formula & space group & functional & e⁻ polaron binding energy [meV] \\
\hline
Rb2Zr3Sn3PdO3 & P213 & ML-r²SCAN & 26 \\
Ba2Hf3O8 & C2/m & ML-r²SCAN & 191 \\
Mg3In2Te4 & P-3m1 & ML-r²SCAN+rVV10 and r²SCAN & 21 \\
Na3LiTa2O7 & C222_1 & ML-r²SCAN & 265 \\
Tl2SnAs2S6 & P-3 & ML-r²SCAN+rVV10 and r²SCAN & 26 \\
Y2Te3 & P2_1/m & ML-r²SCAN+rVV10 and r²SCAN & 24 \\
Ca5(BO3)3Cl & Cm & ML-r²SCAN & 174 \\
AgInTi2O6 & C2/c & ML-r²SCAN & 135 \\
CdSbAsO6 & P-31c & ML-r²SCAN & 83 \\
CaSiB9AsO18 & P-1 & ML-r²SCAN & 360 \\
SrCaI2F2 & P4/nmm & ML-r²SCAN+rVV10 and r²SCAN & 95 \\
Ag3Y3(BO3)4 & I4_1md & ML-r²SCAN & 140 \\
Pb(OH)Cl & C2/m & ML-r²SCAN+rVV10 and r²SCAN & 89 \\
Fr2ZrS3 & Cmcm & ML-r²SCAN+rVV10 and r²SCAN & 73 \\
CsYS2 & R-3m & ML-r²SCAN+rVV10 and r²SCAN & 67 \\
Bi8Te3S9 & P-1 & ML-r²SCAN+rVV10 and r²SCAN & 16 \\
La2SeS2 & R-3m & ML-r²SCAN+rVV10 and r²SCAN & 63 \\
BaSiN2 & P2_1/c & ML-r²SCAN & 123 \\
Ho2W3O12 & R-3c & ML-r²SCAN & 272 \\
CuCd2ZnSe4 & I-4 & ML-r²SCAN+rVV10 and r²SCAN & 8 \\
Na4NiH6 & R-3c & ML-r²SCAN & 128 \\
KZnH3 & Pnma & ML-r²SCAN & 154 \\
Zn4TeSeS2 & Fdd2 & ML-r²SCAN+rVV10 and r²SCAN & 15 \\